Surrogate-model predictions

ML-r2SCAN+rVV10 predicts that Ra(100) on an YRh₂(110) substrate has a work of separation per unit area of 1.81 J m-2. ML-r2SCAN+rVV10 predicts that PaAs₂(001) on a ScSb(100) substrate has a work of separation per unit area of 1.67 J m-2. ML-r2SCAN+rVV10 predicts that Nb₃Al₂C(100) on a BP(110) substrate (remark: this method failed a lab check: work of separation) has a work of separation per unit area of 2.65 J m-2. ML-r2SCAN+rVV10 predicts that Fm-3m Th(110) on P42/mnm GeO2(110) (remark: this method failed a lab check: work of separation) has a work of separation per unit area of 2.53 J m-2. ML-r2SCAN+rVV10 gives Ti₂GaC(0001) on a Cu₂ZnSiTe₄(103) substrate (remark: this method failed a lab check: work of separation) a work of separation per unit area of 2.86 J m-2. ML-r2SCAN+rVV10 gives Pm-3m TiIr3(100) on Ima2 Sr2In2O5(100) (remark: this method failed a lab check: work of separation) a work of separation per unit area of 2.97 J m-2. ML-r2SCAN+rVV10 gives MgAl₂O₄(111) on a K₂SO₄(100) substrate a work of separation per unit area of 1.59 J m-2. ML-r2SCAN+rVV10 gives Ir(110) on a NbSe₂(0001) substrate a work of separation per unit area of 2.1 J m-2. ML-r2SCAN+rVV10 gives ZrGe(010) on a Zr₂Se(100) substrate a work of separation per unit area of 1.79 J m-2. ML-r2SCAN+rVV10 gives Fm-3m Ir(111) on Cmmm BiTi8O7(010) a work of separation per unit area of 3.54 J m-2. ML-r2SCAN+rVV10 gives VNi₃(001) on a NiSi₃P₄(100) substrate (remark: this method failed a lab check: work of separation) a work of separation per unit area of 3.93 J m-2. ML-r2SCAN+rVV10 predicts that I4/m Ti4O5(001) on Pmn21 AgCd2GaS4(100) (remark: this method failed a lab check: work of separation) has a work of separation per unit area of 1.34 J m-2.